Estimates, from a fitted model

# ML-estimated refractive index; ML-estimated Debye temperature [K]; ML-estimated band gap energy [electron volts]; ML-estimated melting point [K]
HY(SiO3)2 1.66 546 7.49 1438
K2Ca2Cr3O12 1.82 325 2.39 1132
Ca2BBrP2 2.46 295 2.32 1309
K3BO3 1.53 304 4.45 1068
Ba3Na12Fe2O12 1.83 364 2.37 1256
Na0.99Fe0.2Ni0.8O2 2.41 479 0.83 1325
RbAlH24Mo2O20 1.59 336 4.29 512
Se2H8TeCl6 1.86 175 3.06 329
BaNd4Se7 2.97 233 1.80 1880
Ba0.872Ca0.983Sr0.147C1.8P0.2O6 1.66 392 6.37 1372
TcP2H8Cl6 1.74 213 3.34 362
CuHgH4 (#123) 2.31 214 2.54 447
CaSm2O4 2.01 402 5.16 2355
LiH3SeO5 1.52 331 5.49 520
LiScGe2O6 1.79 518 5.49 1674
Bi2C4O9 1.94 265 3.62 792
Rb2OsCl6 1.80 144 1.80 752
Lu2CBr2 2.64 207 1.13 1549
NaHgCl3(H2S)2 1.79 161 3.61 447
Na2Sc2B2TeO10 1.79 545 4.18 1621
KFe0.95Cu0.05SiO4 1.68 407 2.76 1391
Gd2Sn2S2O5 2.28 370 2.80 1806
Eu2AsBr 2.62 199 1.34 1589
BaNa4Pt3F18 1.50 237 3.05 800